Machine-learning estimates, not calculations

With ML-predicted r2SCAN, we obtain for beryllium hopping via vacancies in CdTe [F-43m] (zinc-blende, on Cd's site, paired with a vacancy of Cd, charge -2) a migration barrier of 1.58 eV.
Calculations on a nearest-neighbor pair of a Co atom at an interstitial site and B substituting for Ga in β-Ga2O3 with ML-predicted HSE06 (remark: shallow levels aren't counted) yield a +3/+2 level relative to the VBM of 0.24 eV.
Calculations on the Pd_Si-Na_i complex in silicon with estimated HSE06 (remark: shallow levels aren't counted) yield a transition level above valence band (+1/0) of 0.52 eV.
With ML-predicted HSE06, we obtain for a nearest-neighbor pair of a C atom at an interstitial site and a B atom occupying a Si site in alpha-quartz SiO2 [P3221] a binding energy (positive if they attract) (between neutral defects) of 4.5 eV.
With ML-r2SCAN, we obtain for mobile interstitial Br, q = -1 in GeO2 [P42/mnm] (rutile) a hopping barrier for long-range diffusion of 0.45 eV.
Calculations on Hf on Zn's site next to Ti on Zn's site in wurtzite ZnO [P63mc] with ML-predicted HSE06 yield a charge-conserving binding energy for Hf_Zn(+2) + Ti_Zn(+1) → Hf_Zn–Ti_Zn(+3) of -0.85 eV.
With ML-estimated HSE06, we obtain for Ga on the Mo site next to W at a Mo site in bulk 2H-MoS2 an energy gain upon Ga_Mo(-3) + W_Mo(0) → Ga_Mo–W_Mo(-3) of -0.18 eV.
With ML-estimated HSE06, we obtain for the Na_Al-Nb_Al pair in wurtzite AlN [P63mc] (remark: shallow levels aren't counted) a transition level above valence band (-1/-2) of 4.92 eV.
With ML-predicted HSE06, we obtain for a complex of a Cl_i interstitial and a Cl_i interstitial in germanium (remark: shallow levels aren't counted) a position of the +2/0 level above the VBM of 0.37 eV.
Calculations on the In_Sn-Mg_Sn pair in rutile SnO2 [P42/mnm] with surrogate HSE06 yield an energy lowering upon pairing, In_Sn(-1) + Mg_Sn(0) → In_Sn–Mg_Sn(-1) of 0.55 eV.
With ML-HSE06, we obtain for the Ca-on-Zr substitution and Lu on the Zr sublattice on neighbouring sites in monoclinic ZrO2 (remark: shallow levels aren't counted) a ε(+1/0) referenced to the valence band edge of 0.44 eV.
Calculations on an extra, interstitial Mn atom beside In on the Ga site in zinc-blende GaAs [F-43m] with ML-predicted HSE06 yield a binding energy (positive if they attract) (Fermi level at mid-gap) of 0.11 eV.
Calculations on the C_La-C_La complex in hexagonal La2O3 with ML-estimated HSE06 yield a binding energy of the complex formed via C_La(-3) + C_La(-3) → C_La–C_La(-6) of 1.44 eV.
With estimated HSE06, we obtain for Te substituting for O in the first coordination shell of a single Si atom replacing Hf in monoclinic HfO2 (remark: shallow levels aren't counted) a transition level below conduction band (+8/+6) of 5.31 eV.
Calculations on Li at a site normally held by Si immediately neighbouring the Ca_Si substitutional defect in β-Si3N4 with ML-predicted HSE06 (remark: shallow levels aren't counted) yield a transition level below conduction band (-4/-5) of 2.12 eV.
With ML-predicted HSE06, we obtain for a nearest-neighbor pair of iodine at an oxygen site and cadmium substituting for scandium in bixbyite Sc2O3 (remark: shallow levels aren't counted) a thermodynamic 0/-2 level above the valence band of 5.3 eV.
Calculations on hafnium replacing an aluminum atom beside a boron atom occupying an aluminum site in α-Al2O3 with estimated HSE06 yield a charge-neutral pair binding energy of 0.9 eV.
With surrogate r2SCAN, we obtain for substitutional Sb on the Cu sublattice diffusing with a Cu vacancy in Cu (fcc) a migration energy of 0.82 eV.
Calculations on As-site F with an adjacent As vacancy [-1] in In0.5Ga0.5As, with In and Ga in alternate (001) planes (the real alloy is mostly random) with ML-HSE06 yield a kinetic barrier to long-range diffusion of 2.42 eV.
With ML-estimated HSE06, we obtain for a complex of Se replacing an O atom and a vacancy on the In site in cubic In2O3 (remark: shallow levels aren't counted) a (+5/+3) level measured from the valence band maximum of 1.14 eV.
With ML-predicted HSE06, we obtain for a nearest-neighbor pair of an extra, interstitial Cr atom and Cu at a Zn site in cubic ZnS a defect-pair binding energy for Cu_Zn(-1) + Cr_i(+2) → Cu_Zn–Cr_i(+1) of 1.45 eV.
Calculations on Fe on Al's site next to Ga on Al's site in zinc-blende AlAs [F-43m] with estimated HSE06 yield an energy released by the reaction Fe_Al(0) + Ga_Al(0) → Fe_Al–Ga_Al(0) of 0.04 eV.
Calculations on Mg on C's site next to interstitial N in 4H-SiC [P63mc] with surrogate HSE06 yield a binding energy (positive if they attract) (Mg_C(+1) + N_i(+1) → Mg_C–N_i(+2)) of 2.06 eV.
With ML-predicted HSE06, we obtain for the Fe_i defect directly beside a single B vacancy in hexagonal BN (remark: shallow levels aren't counted) a transition level above valence band (+1/0) of 1.56 eV.
With estimated HSE06, we obtain for a nearest-neighbor pair of a strontium atom occupying a magnesium site and boron in place of one magnesium atom in MgO [Fm-3m] a binding energy (positive if they attract) (Fermi level at mid-gap) of 0.6 eV.
With ML-estimated r2SCAN, we obtain for the Pt_Ta–V_Ta complex in TaC (rock-salt) an activation energy for migration of 4.58 eV.
With ML-estimated HSE06, we obtain for a nearest-neighbor pair of a Se_P substitution and a Cl atom occupying a P site in ZB InP a binding energy (positive if they attract) (between neutral defects) of 0.16 eV.
With surrogate r2SCAN, we obtain for Ba in interstitial configuration carrying total charge +2 in HfZrO4 (ordered ferroelectric) a migration barrier of 1.89 eV.
With ML-HSE06, we obtain for a nearest-neighbor pair of an extra, interstitial Be atom and a V_Si vacancy in orthorhombic Si2N2O a binding energy associated with v_Si(-4) + Be_i(0) → v_Si–Be_i(-4) of 2.21 eV.
Calculations on the F_N-Cl_i pair in wurtzite GaN with ML-predicted HSE06 yield a neutral binding energy of 2.29 eV.
Calculations on substitutional C on the Cu site directly beside Zr substituting for Cu in cuprite Cu2O with ML-predicted HSE06 yield a binding energy for C_Cu(0) + Zr_Cu(+1) → C_Cu–Zr_Cu(+1) of 0.66 eV.
With ML-estimated HSE06, we obtain for the Ga_Se-V_W pair in 2H-WSe2 [P63/mmc] (remark: shallow levels aren't counted) a transition level above valence band (+1/0) of 0.12 eV.